Rough figures, taken from calculations and perturbed at random

gallium arsenide (GaAs), complex formed by a sulfur-for-arsenic substitution and a tellurium-for-arsenic substitution by approximate HSE06 (remark: the host may rearrange around S_As–Te_As(0)) => binding energy (positive if they attract) (between neutral defects) -0.08 eV